Estimates for ideal, clean interfaces

- R-3m CaCN2(01-12) on F-43m YNiSb(110): estimated r2SCAN+rVV10 ideal work of separation 1.1 J/m^2
- R32 Ni3Se2(01-12) on P21/c As2S3(010): estimated r2SCAN+rVV10 (remark: this method failed a lab check: work of separation) ideal work of separation 0.4 J/m^2
- Pm-3m YAg(110) deposited on I4/mmm Th2N2Te(101): estimated r2SCAN+rVV10 (remark: this method failed a lab check: work of separation) ideal work of separation 1.2 J/m^2
- Immm V3B4(001) deposited on Pnnm RuSb2(101): estimated r2SCAN+rVV10 (remark: this method failed a lab check: work of separation) ideal work of separation 3.5 J/m^2
- Fd-3m PrPt2(110) deposited on I-42d CuGaSe2(110): estimated r2SCAN+rVV10 (remark: this method failed a lab check: work of separation) ideal work of separation 1.8 J/m^2
- P4/nmm Bi2OS2(001) deposited on P-3m1 Nd2O2Se(01-11): estimated r2SCAN+rVV10 ideal work of separation 0.7 J/m^2
- I4/mmm Y2BiO2(001) deposited on Ima2 Sr2In2O5(100): estimated r2SCAN+rVV10 (remark: this method failed a lab check: work of separation) ideal work of separation 3.6 J/m^2
- P63/mmc Mg(0001) on Cmc21 Zn2PN3(100): estimated r2SCAN+rVV10 (remark: this method failed a lab check: work of separation) ideal work of separation 1.3 J/m^2